Note: every value here is a machine-learned estimate of the named method's result; none was calculated or measured. Some random noise has been added.

According to estimated r2SCAN, the interface segregation energy (lowest-energy interface site minus semiconductor bulk site) for P occupying one Si site at the interface that Si(001) forms with amorphous Ta0.6Si0.4O2.3 (remark: an idealized interface; a learned potential made the glass) equals about -0.70 eV.
With estimated r2SCAN, the interface segregation energy (referenced to the dopant inside the semiconductor, negative if the best interface site attracts it) for Sn substituting for Ge at the plane of contact between Ta5Si3 and Ge(001) (remark: an idealized interface) is about -0.1 eV.
Question: For the Sb_Si substitutional defect at the Si(111) face beneath a layer of Mo3Ge (remark: an idealized interface), what is the interfacial segregation energy in estimated r2SCAN? Answer: -0.7 eV.
The estimated r2SCAN interfacial segregation energy for Sb at a site normally held by Si at the interface that Si(001) forms with Ta2AlC (MAX phase) (remark: an idealized interface) is -0.7 eV.
Density functional theory with estimated r2SCAN puts the segregation energy (dopant energy at the best interface site minus that inside the semiconductor) for Se on a host lattice site where Lu meets Si(110) (remark: an idealized interface) at -3.1 eV.
If you need the minimum segregation energy (interface minus semiconductor interior, at the most favourable site) for H at an interstitial site sitting between the PtGe film and the Si(111) surface (remark: an idealized interface), estimated r2SCAN gives -0.77 eV.
Next is a single H interstitial at the Si(110) face beneath a layer of Sc3In (relaxed from COD 2310365) (remark: an idealized interface), where estimated r2SCAN puts the interface segregation energy at about -1.3 eV.
The value we adopt for the estimated r2SCAN segregation energy per atom (most stable interface position minus a position inside the semiconductor) of the Mo2N/Ge(001) heterointerface hosting a single S atom replacing Ge (remark: an idealized interface) is -2.5 eV.
In estimated r2SCAN, the best-site segregation energy associated with an interstitial Cl atom sitting between the TiCu2Al (relaxed from COD 1541231) film and the Si(110) surface (remark: an idealized interface) is -2.19 eV.
